# Estimates from a network trained on simulations for possibly hypothetical materials (not simulated directly)

With an ML model of the study of adsorption in HSE06 (starting from r²SCAN's structures), we obtain for the (001) surface of indium telluride (In$_{2}$Te$_{5}$) (C2/c, no. 15) a ΔE_H* (HSE06) of 0.9 eV.

With ML-r²SCAN+rVV10, we obtain for P63mc CdSe(11-20) on Fm-3m HfO2(111) (remark: this method failed a lab check) a work of separation of 0.5 J/m2.

With ML-HSE06, we obtain for the (331) Ca$_{6}$FGe$_{2}$N surface (Fm-3m, no. 225) (from the bulk band edges) an ionization potential (IP) of 2.3 eV.

With ML-r²SCAN, we obtain for Nb$_{3}$Ge/InAs(001) an interfacial energy of 0.4 J/m2.

Calculations on HoTl(110) deposited on CuInS$_{2}$(101) with ML-r²SCAN+rVV10 with HSE06 band edges (remark: this method failed a lab check; 4f levels left out) yield a Schottky barrier Φ$_{n}$ of 0.1 eV.

With ML-r²SCAN+rVV10, we obtain for amorphous Zn67In17Si16 oxide (remark: a learned potential made the glass) a mass density of 5.2 g/cm³.

Calculations on TiN(100) with a RuSe$_{2}$(100) overlayer with ML-r²SCAN+rVV10 (remark: this method failed a lab check) yield a work of separation of 1.2 J/m2.

Calculations on amorphous In61Hf17Al12Sn10 oxide with ML-r²SCAN+rVV10 (remark: a learned potential made the glass) yield a mass density of 7.0 g/cm³.